Calculated results with some random noise added

Within approximate HSE06, the Be_Ga-Sn_Ga pair in β-Ga2O3 is found to have an energy released by the reaction Be_Ga(0) + Sn_Ga(+1) → Be_Ga–Sn_Ga(+1) of 0.32 eV.
Ta on Zr's site next to interstitial O in monoclinic ZrO2 was studied in approximate HSE06, where its binding energy of the -1 complex equals 0.42 eV.
A complex of a N atom occupying an O site and the Al vacancy in θ-Al2O3 in C2/m was studied in approximate HSE06 (remark: N_O–v_Al(+4) may not be converged; N_O–v_Al can rearrange into a lower defect; the host may rearrange around v_Al(+1)), where its charge-conserving binding energy for N_O(+3) + v_Al(+1) → N_O–v_Al(+4) equals 6.56 eV.
A nearest-neighbor pair of N at a Ge site and N replacing a Ge atom in germanium was studied in approximate HSE06, where its E_B (neutral) equals 1.56 eV.
The 1NN complex of the V_Ga defect with S on the P sublattice in zinc-blende GaP in F-43m was studied in approximate HSE06 (remark: v_Ga can rearrange into a lower defect), where its Fermi-level-dependent binding energy at mid-gap equals 1.84 eV.
Substitutional La on the Hf sublattice next to La replacing a Hf atom in HfSiO4 in I41/amd was studied in approximate HSE06, where its binding energy (positive if they attract) (La_Hf(0) + La_Hf(0) → La_Hf–La_Hf(0)) equals 0 eV.
Sr on Hf's site next to interstitial H in ferroelectric orthorhombic HfO2 was studied in approximate HSE06, where its defect-pair binding energy for Sr_Hf(-2) + H_i(-1) → Sr_Hf–H_i(-3) equals 0.23 eV.
Within approximate HSE06, a nearest-neighbor pair of arsenic replacing a silicon atom and substitutional aluminum on the silicon sublattice in 4H-SiC is found to have a binding energy evaluated at mid-gap of 0.31 eV.
Within approximate HSE06, substitutional Fe on the Ga site immediately neighbouring one N atom in an interstitial position in alpha-GaN is found to have a neutral binding energy of 1.36 eV.
Within approximate HSE06, the 1NN complex of As substituting for Ge with one As atom in place of a host Ge atom in rutile GeO2 is found to have a pair binding energy for a Fermi level at mid-gap of -0.58 eV.
A nearest-neighbor pair of a V_Si vacancy and P at a Si site in diamond cubic Si was studied in approximate HSE06, where its neutral binding energy equals 1.16 eV.
The B_Ge-P_Si complex in zinc-blende SiGe in F-43m (an ordered alloy) was studied in approximate HSE06 (remark: P_Si(+1) can rearrange into a lower defect), where its binding energy evaluated at the valence band's top equals 0.53 eV.